Learned estimates of DFT results for known or invented materials.

ML-r2SCAN+rVV10 shifted to the HSE06 gap run on ZrRb2P2 in Ibam finished: index of refraction along c at a wavelength of 589 nm = 2.97
ML-r2SCAN+rVV10 shifted to the HSE06 gap run on SrO2H2 in P-3m1 finished: index of refraction along c at a wavelength of 589 nm = 1.62
ML-r2SCAN+rVV10 shifted to the HSE06 gap run on RaHCl in P4/nmm finished: index of refraction along c at a wavelength of 589 nm = 1.87
ML-r2SCAN+U shifted to the HSE06 gap run on GaGdTeO6 in P-31c finished: index of refraction along c at a wavelength of 589 nm = 1.89
ML-r2SCAN shifted to the HSE06 gap + SOC run on TaURbO6 in Imma finished: index of refraction along c at a wavelength of 589 nm = 2.03
ML-r2SCAN+U shifted to the HSE06 gap run on MoCsF6 in Immm finished: index of refraction along c at a wavelength of 589 nm = 1.51
ML-r2SCAN shifted to the HSE06 gap run on ordered ZnSn0.5Si0.5N2 in Pc finished: index of refraction along c at a wavelength of 589 nm = 2.35
ML-r2SCAN shifted to the HSE06 gap run on RbHSeO4 in P212121 finished: index of refraction along c at a wavelength of 589 nm = 1.59
ML-r2SCAN shifted to the HSE06 gap run on In2CuLiS4 in I-4 finished: index of refraction along c at a wavelength of 589 nm = 2.62
ML-r2SCAN+rVV10 shifted to the HSE06 gap run on FrCsB2Cl8 in P-3 finished: index of refraction along c at a wavelength of 589 nm = 1.67
ML-r2SCAN+rVV10 shifted to the HSE06 gap run on BiAs3Se6 in P21/m finished: index of refraction along c at a wavelength of 589 nm = 4.75
ML-r2SCAN shifted to the HSE06 gap run on SnAgCdCaP3 in P-3 finished: index of refraction along c at a wavelength of 589 nm = 4.07
ML-r2SCAN shifted to the HSE06 gap run on CdLaPO in R-3m finished: index of refraction along c at a wavelength of 589 nm = 3.12
ML-r2SCAN shifted to the HSE06 gap run on CdLiPS4 in I-4 finished: index of refraction along c at a wavelength of 589 nm = 2.20
ML-r2SCAN shifted to the HSE06 gap run on La4K5Ge4O16H in I-4 finished: index of refraction along c at a wavelength of 589 nm = 1.82
ML-r2SCAN+rVV10 shifted to the HSE06 gap run on ordered Fr2PbI2.5Br0.5Cl in C2/m finished: index of refraction along c at a wavelength of 589 nm = 2.06
ML-r2SCAN shifted to the HSE06 gap run on IrCuF6 in C2/c finished: index of refraction along c at a wavelength of 589 nm = 2.24
ML-r2SCAN shifted to the HSE06 gap run on PbBO2Br in Cmcm finished: index of refraction along c at a wavelength of 589 nm = 2.03
ML-r2SCAN shifted to the HSE06 gap + SOC run on UK2F8 in Imm2 finished: index of refraction along c at a wavelength of 589 nm = 1.62
ML-r2SCAN shifted to the HSE06 gap run on CrLiTe2 in P-3m1 finished: index of refraction along c at a wavelength of 589 nm = 3.49
ML-r2SCAN shifted to the HSE06 gap run on Ga5LiBaS9 in Pmn21 finished: index of refraction along c at a wavelength of 589 nm = 2.32
ML-r2SCAN+rVV10 shifted to the HSE06 gap run on Ba6Li3Sc3SiTe14 in I4/mcm finished: index of refraction along c at a wavelength of 589 nm = 3.22
ML-r2SCAN shifted to the HSE06 gap run on In3Tl2KF12 in R-3m finished: index of refraction along c at a wavelength of 589 nm = 1.57
ML-r2SCAN shifted to the HSE06 gap run on CdNa2SiO4 in Pnma finished: index of refraction along c at a wavelength of 589 nm = 1.67